Surrogate-model predictions

Q: What does estimated HSE06 give for the (Nb(Zr)–Nb(Zr)) defect complex in monoclinic ZrO₂ [P2₁/c, No. 14]?
A: The pairing energy (Nb(Zr)⁻¹ + Nb(Zr)⁰ -> (Nb(Zr)–Nb(Zr))⁻¹, energy cost of separating the pair) is 0.15 eV.

Q: What does ML-estimated HSE06 give for the (Mg(C)–Bi(C)) defect complex in 3C-SiC?
A: The pairing energy (Bi(C)⁺¹ + Mg(C)⁰ -> (Bi(C)–Mg(C))⁺¹, energy cost of separating the pair) is 1.19 eV.

Q: What does estimated HSE06 give for Mn on B's site next to a vacancy of N in BN [F-43m]?
A: The pairing energy (Mn(B)⁰ + V(N)⁺¹ -> (Mn(B)–V(N))⁺¹, energy cost of separating the pair) is 2.6 eV.

Q: What does ML-estimated HSE06 give for In on Ga's site next to Si on Ga's site in zinc-blende GaP [F-43m]?
A: The pairing energy (In(Ga)⁰ + Si(Ga)⁺¹ -> (In(Ga)–Si(Ga))⁺¹, energy cost of separating the pair) is 0.05 eV.